Task: estimate the ML model of a dielectric-dependent hybrid+SOC result for PbSnO3/KTaO3 on La0.5Bi0.5Al0.5Sc0.5O3(001) (remark: this method failed a lab check).
Answer: hole barrier from the first layer into the second 0.77 eV

Task: estimate the ML model of a dielectric-dependent hybrid+SOC result for the junction between β-AlInₓGa₁₋ₓO₃ (x = 0.5) and β-(InₓGa₁₋ₓ)₂O₃ (x = 0.125), coherently strained to (010)-oriented β-Ga₂O₃ (remark: this method failed a lab check).
Answer: hole barrier from the first layer into the second -0.01 eV

Task: estimate the ML model of a dielectric-dependent hybrid+SOC result for the junction between BaHfₓTi₁₋ₓO₃ (x = 0.75) and KNbO₃, coherently strained to (001)-oriented SrZrO₃ (remark: this method failed a lab check).
Answer: hole barrier from the first layer into the second -0.44 eV

Task: estimate the ML model of a dielectric-dependent hybrid+SOC result for the junction between KₓAg₁₋ₓTaO₃ (x = 0.5) and LaGaₓIn₁₋ₓO₃ (x = 0.75), coherently strained to (001)-oriented La₀.₅Bi₀.₅In₀.₅Y₀.₅O₃ (remark: this method failed a lab check).
Answer: hole barrier from the first layer into the second 0.25 eV

Task: estimate the ML model of a dielectric-dependent hybrid+SOC result for the junction between SrTiO₃ and NaNbO₃, coherently strained to (001)-oriented PbTiO₃ (remark: this method failed a lab check).
Answer: hole barrier from the first layer into the second 0.28 eV

Task: estimate the ML model of a dielectric-dependent hybrid+SOC result for β-In0.25Ga1.75O3/β-AlIn0.5Ga0.5O3 on β-Al0.5Ga1.5O3(001) (remark: this method failed a lab check).
Answer: hole barrier from the first layer into the second -0.05 eV

Task: estimate the ML model of a dielectric-dependent hybrid+SOC result for the junction between KₓAg₁₋ₓTaO₃ (x = 0.5) and LaAlₓSc₁₋ₓO₃ (x = 0.75), coherently strained to (001)-oriented AgTaO₃ (remark: this method failed a lab check).
Answer: hole barrier from the first layer into the second 0.25 eV

Q: What does an ML model of a dielectric-dependent hybrid+SOC give for the junction between SrHfO₃ and CaZrₓTi₁₋ₓO₃ (x = 0.5), coherently strained to (001)-oriented LSAT (remark: this method failed a lab check)?
A: The hole barrier from the first layer into the second is -0.15 eV.

Q: What does an ML model of a dielectric-dependent hybrid+SOC give for Ca0.5Pb0.5Zr0.5Sn0.5O3/SrHfO3 on KTa0.25Nb0.75O3(001) (remark: this method failed a lab check)?
A: The hole barrier from the first layer into the second is 1.37 eV.

Q: What does an ML model of a dielectric-dependent hybrid+SOC give for the junction between AgNbₓSb₁₋ₓO₃ (x = 0.5) and LaAlₓLu₁₋ₓO₃ (x = 0.25), coherently strained to (001)-oriented KTaO₃ (remark: this method failed a lab check)?
A: The hole barrier from the first layer into the second is -0.10 eV.

Q: What does an ML model of a dielectric-dependent hybrid+SOC give for the junction between β-(InₓGa₁₋ₓ)₂O₃ (x = 0.125) and β-Al₀.₇₅In₀.₅Ga₀.₇₅O₃, coherently strained to (2̄01)-oriented β-Al₀.₂₅Ga₁.₇₅O₃ (remark: this method failed a lab check)?
A: The hole barrier from the first layer into the second is -0.16 eV.

Task: estimate the ML model of a dielectric-dependent hybrid+SOC result for the junction between SrSnₓTi₁₋ₓO₃ (x = 0.25) and KₓAg₁₋ₓSbO₃ (x = 0.5), coherently strained to (001)-oriented K₀.₅Na₀.₅TaO₃ (remark: this method failed a lab check).
Answer: hole barrier from the first layer into the second -0.48 eV

Q: What does an ML model of a dielectric-dependent hybrid+SOC give for the junction between PbTiO₃ and CaₓPb₁₋ₓSnO₃ (x = 0.5), coherently strained to (001)-oriented KTaO₃ (remark: this method failed a lab check)?
A: The hole barrier from the first layer into the second is 0.40 eV.

Task: estimate the ML model of a dielectric-dependent hybrid+SOC result for the junction between Ba₀.₅Pb₀.₅Zr₀.₂₅Hf₀.₇₅O₃ and PbHfₓGe₁₋ₓO₃ (x = 0.5), coherently strained to (001)-oriented PbHfO₃ (remark: this method failed a lab check).
Answer: hole barrier from the first layer into the second -0.25 eV

Q: What does an ML model of a dielectric-dependent hybrid+SOC give for the junction between β-(AlₓGa₁₋ₓ)₂O₃ (x = 0.75) and β-AlₓIn₁₋ₓGaO₃ (x = 0.75), coherently strained to (010)-oriented β-Al₀.₂₅In₀.₂₅Ga₁.₅O₃ (remark: this method failed a lab check)?
A: The hole barrier from the first layer into the second is -0.14 eV.

Task: estimate the ML model of a dielectric-dependent hybrid+SOC result for the junction between CaHfₓSn₁₋ₓO₃ (x = 0.25) and Ba₀.₅Ca₀.₅Sn₀.₇₅Ti₀.₂₅O₃, coherently strained to (001)-oriented SrTiO₃ (remark: this method failed a lab check).
Answer: hole barrier from the first layer into the second -0.14 eV